Surrogate-model predictions

At the surrogate hybrid DFT (HSE06) level, the (Be$_{\mathrm{Zr}}$–Ga$_{\mathrm{Zr}}$) defect complex in HZO (Pc) (ordered alloy phase) (remark: shallow levels aren't counted) shows an acceptor ionization energy (0/−1) of 1.07 eV. At the ML-hybrid DFT (HSE06) level, the (As$_{\mathrm{Ga}}$–V$_{\mathrm{N}}$) defect complex in gallium nitride (remark: shallow levels aren't counted) shows an E(+3/+2) - E$_{VBM}$ of 1.34 eV. According to surrogate hybrid DFT (HSE06), interstitial Co next to interstitial Cr in 2H-MoS2 (P63/mmc) (remark: shallow levels aren't counted) has an E(+3/+2) - E$_{VBM}$ of 0.28 eV. According to estimated hybrid DFT (HSE06), the (Ge$_{\mathrm{Zn}}$–Y$_{\mathrm{Zn}}$) defect complex in IGZO (P2/m) (ordered alloy phase) (remark: shallow levels aren't counted) has an E(+3/+1) - E$_{VBM}$ of 2.94 eV. At the ML-estimated hybrid DFT (HSE06) level, Re on Hf's site next to interstitial O in HfO2 (Pca21) (remark: shallow levels aren't counted) shows an E(−4/−5) - E$_{VBM}$ of 5.35 eV. According to surrogate hybrid DFT (HSE06), Ag on Al's site next to interstitial K in alpha-Al2O3 (R-3c) (remark: shallow levels aren't counted) has an acceptor ionization energy (0/−1) of 1.83 eV. According to ML-estimated hybrid DFT (HSE06), Ca on Zr's site next to W on Zr's site in monoclinic ZrO2 (P21/c) (remark: shallow levels aren't counted) has an E(−2/−3) - E$_{VBM}$ of 5.19 eV. According to surrogate hybrid DFT (HSE06), the (K$_{\mathrm{i}}$–Na$_{\mathrm{i}}$) defect complex in cubic diamond (carbon) (remark: shallow levels aren't counted) has an E(+2/0) - E$_{VBM}$ of 4.65 eV. At the ML-estimated hybrid DFT (HSE06) level, the (Bi$_{\mathrm{Si}}$–Pd$_{\mathrm{Si}}$) defect complex in silicon (remark: shallow levels aren't counted) shows an acceptor ionization energy (0/−1) of 0.88 eV. According to ML-estimated hybrid DFT (HSE06), the (As$_{\mathrm{C}}$–Mg$_{\mathrm{C}}$) defect complex in 4H-silicon carbide (P6$_{3}$mc) (remark: shallow levels aren't counted) has an E(+1/0) - E$_{VBM}$ of 1.32 eV. At the ML-estimated hybrid DFT (HSE06) level, the (Be$_{\mathrm{La}}$–Na$_{\mathrm{La}}$) defect complex in A-lanthanum oxide (remark: shallow levels aren't counted) shows an E(+1/0) - E$_{VBM}$ of 1.13 eV. According to ML-predicted hybrid DFT (HSE06), the (Li$_{\mathrm{i}}$–Na$_{\mathrm{i}}$) defect complex in alpha-quartz silica (P3$_{2}$21) (remark: shallow levels aren't counted) has an E(+2/0) - E$_{VBM}$ of 5.12 eV.